ML-r2SCAN+U predicts that Mn3CrTeO10 [P21, #4] has a pressure coefficient of the band gap dE_g/dP of 6 meV/GPa.
ML-r2SCAN+rVV10 predicts that C12H7N2O7Pr [Cc, #9] (remark: 4f levels left out) has a pressure coefficient of the band gap dE_g/dP of -49 meV/GPa.
ML-r2SCAN gives Sr2CZrO6 [Fm-3m, #225] a pressure coefficient of the band gap dE_g/dP of 15 meV/GPa.
ML-r2SCAN predicts that CsAsO3 [P4/mbm] has a pressure coefficient of the band gap dE_g/dP of 67 meV/GPa.
ML-r2SCAN+U gives MgZrF6 [Fm-3m] a pressure coefficient of the band gap dE_g/dP of 35 meV/GPa.
ML-r2SCAN predicts that La3BeAlS7 [P63] has a pressure coefficient of the band gap dE_g/dP of -57 meV/GPa.
ML-r2SCAN gives K3V(O2)4 [I-42m, #121] a pressure coefficient of the band gap dE_g/dP of 12 meV/GPa.
ML-r2SCAN predicts that CsClO4 [F-43m, #216] has a pressure coefficient of the band gap dE_g/dP of 135 meV/GPa.
ML-r2SCAN+rVV10 predicts that NaTl3Re2O4F12 [P21, #4] has a pressure coefficient of the band gap dE_g/dP of -59 meV/GPa.
ML-r2SCAN gives Na4Al3Sn3O12Br [P-43n] a pressure coefficient of the band gap dE_g/dP of 67 meV/GPa.
ML-r2SCAN gives ScF3 [Cmmm, #65] a pressure coefficient of the band gap dE_g/dP of 38 meV/GPa.
ML-r2SCAN+U predicts that SrCr2O4 [Fd-3m, #227] has a pressure coefficient of the band gap dE_g/dP of 12 meV/GPa.
ML-r2SCAN+rVV10 predicts that SnSbCl5 [P1] has a pressure coefficient of the band gap dE_g/dP of -108 meV/GPa.
ML-r2SCAN+rVV10 gives Rb2GeTe4 [Pnma, #62] a pressure coefficient of the band gap dE_g/dP of -71 meV/GPa.
ML-r2SCAN predicts that Sr6ZrO8 [Fm-3m, #225] has a pressure coefficient of the band gap dE_g/dP of 23 meV/GPa.
ML-r2SCAN predicts that Sr4Hf2Ga3Cu6Bi3 [I-42d] has a pressure coefficient of the band gap dE_g/dP of 2 meV/GPa.
ML-r2SCAN+rVV10 predicts that Mg3V2O8 [C2/m, #12] has a pressure coefficient of the band gap dE_g/dP of 6 meV/GPa.
ML-r2SCAN+U gives Sr2NiWO6 [Fm-3m, #225] a pressure coefficient of the band gap dE_g/dP of -10 meV/GPa.
ML-r2SCAN gives AlRuO4 [P21/c, #14] a pressure coefficient of the band gap dE_g/dP of -7 meV/GPa.
ML-r2SCAN predicts that LiDyMo2O8 [P2/c, #13] (remark: 4f levels left out) has a pressure coefficient of the band gap dE_g/dP of -7 meV/GPa.
ML-r2SCAN+rVV10 gives C10H18N2O8Hg [P21/c, #14] a pressure coefficient of the band gap dE_g/dP of -68 meV/GPa.
ML-r2SCAN predicts that Li3B2AtH8 [P21, #4] has a pressure coefficient of the band gap dE_g/dP of 30 meV/GPa.
ML-r2SCAN predicts that Sr2GeO4 [P21/c] has a pressure coefficient of the band gap dE_g/dP of 63 meV/GPa.
ML-r2SCAN+U gives LiNiVO4 [P21/m, #11] a pressure coefficient of the band gap dE_g/dP of -13 meV/GPa.